Formula & Symmetry & System & Method & Remark & Defect formation energy at mid-gap [eV] \\
\hline
hafnium triselenide & P2₁/m, no. 11 & antimony at the selenium position, in the growth that favours it most & ML-r²SCAN+rVV10 with HSE06 band edges & further charges may be stable & 2.12 \\
GaSb & F-43m & Ni on Ga's site, in the growth that favours it most & ML-r²SCAN with HSE06 band edges & further charges may be stable & 1.23 \\